# Surrogate-model predictions (not first-principles results)

Compound, Space group, Functional, Result
Be₅Ge₂Si₃N₁₀, I4̄, ML-r²SCAN, hole effective mass m_h* 1.28 m0
RbNbSi₃O₉, P6̄c2, ML-r²SCAN, hole effective mass m_h* 2.82 m0
Ba₃Lu₄Tl₃As₃H₆O₂₁, C2/m, ML-r²SCAN, hole effective mass m_h* 4.8 m0
CsFeSe2, Immm, ML-r²SCAN, hole effective mass m_h* 1.26 m0
C₇H₇NO₄S, P2₁/c, ML-r2SCAN+rVV10, hole effective mass m_h* 7.4 m0
C18H30O24Mg3, C2, ML-r2SCAN+rVV10, hole effective mass m_h* 6.2 m0
Ca₄ReN₅, I4, ML-r²SCAN, hole effective mass m_h* 4.9 m0
CaH2, Pnma, ML-r²SCAN, hole effective mass m_h* 1.26 m0
NaB₆C₆N₁₂H₃₀I, R3̄, ML-r2SCAN+rVV10, hole effective mass m_h* 15.7 m0
CsAgPtBr6, P312, ML-r²SCAN, hole effective mass m_h* 11.2 m0
K₂Ti₃NbBiPb₃O₁₅, Pmma, ML-r²SCAN, hole effective mass m_h* 1.60 m0
In₂V₂O₇, Cm, ML-r2SCAN+U, hole effective mass m_h* 3.3 m0
In₂ZnGe₂Se₆, Cc, ML-r2SCAN+rVV10, hole effective mass m_h* 0.88 m0
Suzuki phase Li₆MgF₈, -, ML-r²SCAN, hole effective mass m_h* 6.0 m0
erniggliite (Tl₂SnAs₂S₆), -, "ML-HSE06 with spin-orbit coupling where it matters, averaged at 300 K", ⟨m_h*⟩ (HSE06) 1.21 m0
Mg₃Hf₂ZrN₆, C2/m, ML-r²SCAN, hole effective mass m_h* 0.79 m0
CsKIn2I8, C2, ML-r2SCAN+rVV10, hole effective mass m_h* 2.55 m0
Y₂PtH₄, Pnma, ML-r²SCAN, hole effective mass m_h* 0.67 m0
Rb₂IClF₈, Immm, ML-r²SCAN, hole effective mass m_h* 11.5 m0
SnSe, Pma2, ML-r2SCAN+rVV10, hole effective mass m_h* 0.38 m0
Cs₄Cu₉N₃, Pmna, ML-r²SCAN, hole effective mass m_h* 1.78 m0
Hf₃TiHg₅O₁₃, Pm, "ML-HSE06 with spin-orbit coupling where it matters, averaged at 300 K", ⟨m_h*⟩ (HSE06) 1.96 m0
SrSnSe₂, R3̄m, ML-r2SCAN+rVV10, hole effective mass m_h* 0.42 m0
Ba₂CrNpSe₆, C2/m, ML-r²SCAN, hole effective mass m_h* 1.17 m0